# Estimates from a network trained on simulations for materials that may not exist

1. tetragonal Ca2SbMg5 in I4/mmm, #139: ML-r2SCAN (remark: probably metallic, and in good metals electrons carry most of the heat) lower limit of lattice thermal conductivity 0.71 W/(m·K)
2. Li3Nb5AgAs3Pd18 in C2/m: ML-r2SCAN product of bulk resistivity and mean free path (ρ0λ) along the optimal axis 18 ×10⁻¹⁶ Ω m²